ML-DFT-r2SCAN predicts that a neutral Va(Sb) center in InSb (indium antimonide) (Cmcm, orthorhombic) (Sb-rich) has a formation enthalpy of 0.75 eV.
ML-r2SCAN with HSE06's shift predicts that a-Ge5Sb29Se66 (at.%) (remark: a learned potential made the glass; this method failed a lab check) has a predicted E_Tauc of 1.39 eV.
ML-DFT-r2SCAN predicts that the (001) surface of InAlN2 (I-42d) (from the bulk band edges) has an ionization energy of 5.54 eV.
ML-r2SCAN with hybrid band edges gives a-P0.7Ga0.3O2.2 deposited on GaN (remark: a learned potential made the glass; this method failed a lab check) a conduction band discontinuity (P0.7Ga0.3O2.2 minus GaN) of 3.77 eV.
ML-r2SCAN+rVV10 with HSE06 band edges predicts that a NbN(100) contact to 1L Bi2Te3 (remark: this method failed a lab check) has an n-type Schottky barrier of -0.89 eV.
ML-r2SCANh predicts that Hf2(CO2)Cl6 (P4_2/mcm, tetragonal) has a low-frequency dielectric constant of 6.00.
ML-r2SCAN+rVV10 predicts that Sr8BP3Cl4 (R-3m) has an electron effective mass m* of 0.63 m_0.
ML-r2SCAN+rVV10 predicts that I-42d CuBSe2(101) with a P4/mmm FePd(101) overlayer (remark: this method failed a lab check) has a work of separation of 1.87 J/m^2.